Machine-learning estimates, not calculations

## PtTe2(0001) [P-3m1]/CdAs2(100) [I4_122] junction
surrogate r2SCAN+rVV10 results
remark: this method failed a lab check: work of separation
work per unit area to separate the interface into two free surfaces: 0.5 J m-2

## AuSn(10-10) [P6_3/mmc]/BaF2(111) [Fm-3m] junction
surrogate r2SCAN+rVV10 results
remark: this method failed a lab check: work of separation
work per unit area to separate the interface into two free surfaces: 0.3 J m-2